# Estimates from a network trained on simulations for real and hypothetical materials (not first-principles results)

compound & symmetry & case & method & IP [eV] \\
\hline
BaSn4(AsO4)6 & R-3 & (10-14) surface, from the bulk band edges & ML-HSE06 hybrid DFT & 9.08 \\
(011)-oriented rubidium tetrathiotungstate surface & No. 62 & from the bulk band edges & ML-HSE06 hybrid DFT & 5.73 \\
(10-1)-oriented ScGaLa$_2$O$_6$ surface & No. 14 & from the bulk band edges & ML-HSE06 hybrid DFT & 6.96 \\
GaNbO3 & P-1 & (01-2) surface, from the bulk band edges & ML-HSE06 hybrid DFT & 5.42 \\
RbLaS2 & R-3m & (10-11) surface, from the bulk band edges & ML-r2SCAN+rVV10 & 4.74 \\
(01-15)-oriented delafossite CuBO$_2$ surface & - & from the bulk band edges & ML-r2SCAN meta-GGA & 4.91 \\
orthorhombic K2AlCl5·H2O(2 1 0) slab & Pnma & from the bulk band edges & ML-HSE06 hybrid DFT & 7.77 \\
SrSi2 & P21/c & (11-1) surface, from the bulk band edges & ML-HSE06 hybrid DFT & 3.72 \\
C9H14N4O4 & P21 & (100) surface, from the bulk band edges & ML-r2SCAN meta-GGA & 5.63 \\
(10-11)-oriented germanium selenide surface & No. 186 & from the bulk band edges & ML-r2SCAN meta-GGA & 4.49 \\
(0001)-oriented HfLi$_2$As$_2$ surface & No. 164 & from the bulk band edges & ML-r2SCAN meta-GGA & 2.76 \\
(10-12)-oriented boron arsenate surface & No. 152 & from the bulk band edges & ML-r2SCAN meta-GGA & 10.08 \\